Estimated by a model fitted to DFT

{"compound": "Nb (110) on Li3NbO4 (100)", "method": "estimated r2SCAN+rVV10", "remark": "this method failed a lab check: work of separation", "work of separation per unit area [J m⁻²]": 1.28}
{"compound": "DyH2 (110) on Nb3Sn (110)", "method": "estimated r2SCAN+rVV10", "work of separation per unit area [J m⁻²]": 2.45}
{"compound": "Pt(111) on Mg-ended MgB2(0001) (aluminium diboride structure)", "method": "estimated r2SCAN+rVV10", "remark": "this method has passed no lab check, and failed one on pairs that react", "interface separation energy [J m⁻²]": 4.27}
{"compound": "P63/mmc Zr3Al3C5(0001) on Fm-3m GeTe(110)", "method": "estimated r2SCAN+rVV10", "remark": "this method failed a lab check: work of separation", "work of separation per unit area [J m⁻²]": 1.62}
{"compound": "R-3m Bi(01-12) on Fm-3m ZrC(100)", "method": "estimated r2SCAN+rVV10", "work of separation per unit area [J m⁻²]": 1.58}
{"compound": "Ag (110) on LaZn (110)", "method": "estimated r2SCAN+rVV10", "work of separation per unit area [J m⁻²]": 2.13}
{"compound": "Sn (110) on CaGa4O7 (100)", "method": "estimated r2SCAN+rVV10", "remark": "this method failed a lab check: work of separation", "work of separation per unit area [J m⁻²]": 1.13}
{"compound": "Al (100) on ScRh3 (110)", "method": "estimated r2SCAN+rVV10", "work of separation per unit area [J m⁻²]": 5.18}